Learned estimates of DFT results for real and hypothetical materials (not first-principles results):

We ran ML-r2SCAN meta-GGA on Zn2SiO4-I and found that its mean linear thermal expansion at 300 K is 1 ppm/K.

We ran ML-r2SCAN meta-GGA on ZnIn2Ag4Mo2O12 (P-1) and found that its mean electron effective mass is 1.5 m_e.

When melt-quenched amorphous W0.49Ni0.32P0.19 is calculated with ML-r2SCAN meta-GGA (remark: a learned potential made the glass), the density is 14.2 g/cm³.

We ran ML-r2SCAN meta-GGA on MoCo6Pd (Immm) and found that its formation energy is 0.1 eV/atom.

We ran ML-r²SCAN+rVV10 on glassy Na0.42B0.4Si0.18O1.17 (remark: a learned potential made the glass) and found that its density is 2.2 g/cm³.

We ran ML-r²SCAN+rVV10 on the (001) surface of Cs3Ba2Bi2Te7Au3 (P21/m) and found that its surface energy is 0.3 J/m2.

When glassy Se0.34Ge0.28Sb0.24S0.14 is calculated with ML-r2SCAN meta-GGA (remark: a learned potential made the glass), the static dielectric constant is 21.

When GeO2(110) (P4_2/mnm) on a LaCrO3(100) (Pnma) substrate is calculated with ML-r²SCAN+rVV10 with HSE06 band edges, the valence offset (film less substrate) is -0.7 eV.

When the Ge/In0.0625Ga0.9375P0.6875Sb0.3125 heterojunction, (001) orientation, at the in-plane lattice constant of Si0.25Ge0.75 is calculated with ML-HSE06 + SOC (remark: this method failed a lab check), the electron barrier from the first layer into the second is 0.2 eV.

We ran ML-r2SCAN meta-GGA on Li2Fe2Cu2O9 (P-3c1) and found that its formation energy is -1.1 eV/atom.

When the β-Al0.25In0.5Ga1.25O3/β-(Al0.625Ga0.375)2O3 heterojunction, (001) orientation, at the in-plane lattice constant of β-Ga2O3 is calculated with an ML model of a dielectric-dependent hybrid + SOC (remark: this method failed a lab check), the hole barrier from the first layer into the second is 0.4 eV.

When MgAlH5 (P2_1/c) is calculated with ML-r2SCAN meta-GGA, the bulk modulus is 44 GPa.

When glassy Si0.61Sc0.39O1.8 is calculated with an ML model of a learned potential, the density is 2.7 g/cm³.

We ran ML-r2SCAN meta-GGA on the Cs2HgF4 (001) surface (I4/mmm) and found that its ionization energy is 5.1 eV.

When TlEuW2O8 (C2/c) is calculated with ML-HSE06 hybrid DFT, the estimated band gap is 2.4 eV.

We ran ML-r2SCAN meta-GGA on Zr7Nb3Ge2B5C2 (P-62m) and found that its estimated band gap is 0.0 eV.